Rough figures, taken from calculations and perturbed at random

[approximate HSE06] ZrSiO4 (I41/amd), interstitial Mo atoms carrying total charge +6, zircon-type: migration barrier (along [0 0 1]) = 1.18 eV
[approximate HSE06] α-Al2O3, La in interstitial configuration [+3] (remark: r2SCAN's barrier changed by -0.49 eV from the smaller supercell to the larger, so it may not be converged in the cell's size; In r2SCAN a form with the displaced host atom further from the guest, or the host further rearranged, lies up to 0.6 eV below the lowest compact form): rate-limiting migration barrier (in all three dimensions) = 3.94 eV
[approximate r2SCAN] SiC, N in interstitial configuration [-1], 4H: migration energy (within the (0 0 1) plane) = 2.18 eV
[approximate r2SCAN] TiO2, mobile interstitial Sn in the +4 charge state, anatase (remark: In r2SCAN a form with the displaced host atom further from the guest, or the host further rearranged, lies up to 0.2 eV below the lowest compact form): kinetic barrier to long-range diffusion (in all three dimensions) = 1.64 eV
[approximate r2SCAN] rhombohedral YOF, mobile interstitial Mo [+2] (remark: In r2SCAN the search met a form with two or more host atoms on other elements' sites, 3.9 eV under the path's top; The program warned of excitonic_instability at the lowest form or on the highest hop, so an electronic state may not be the lowest): migration barrier (within the (0 0 1) plane) = 4.84 eV
[approximate r2SCAN] TiN (Fm-3m), Nb_Ti-V_Ti pair, rock-salt: migration barrier (in all three dimensions) = 4.18 eV
[approximate r2SCAN] bcc Ta, substitutional Mg on the Ta sublattice diffusing with a Ta vacancy: migration barrier (in all three dimensions) = 1.21 eV
[approximate r2SCAN] GeO2 (P3121), +2 state of Co_int, α-quartz, unpaired electrons: 3: kinetic barrier to long-range diffusion (along [0 0 1]) = 0.39 eV
[approximate r2SCAN] WS2, diffusing Ag interstitials [+1], bulk 2H: kinetic barrier to long-range diffusion (within the (0 0 1) plane) = 0.67 eV
[approximate r2SCAN] zinc-blende GaAs, -2 state of S_As with a neighbouring V_As: kinetic barrier to long-range diffusion (in all three dimensions) = 2.91 eV
[approximate r2SCAN] rock-salt ZrN, Pd_Zr–V_Zr pair: migration barrier (in all three dimensions) = 2.3 eV
[approximate HSE06] HfO2 (Pca21), Mg migration by the vacancy mechanism, polar orthorhombic, on Hf's site, paired with a vacancy of Hf, charge -6 (remark: The guest and the vacancy have formal charges of one sign, so they may repel, and be kept together only by the definition): activation energy for migration (along [0 0 1]) = 2.56 eV